Estimated by a model fitted to DFT

Formula	Functional	Remark	Work of separation [J/m²]
Pm-3m Fe4N(111) on Fd-3m Pd13Te3(111)	surrogate r2SCAN+rVV10	-	3.5
lithium(110) on a CaNb2O4(010) substrate	surrogate r2SCAN+rVV10	this method failed a lab check: work of separation	0.79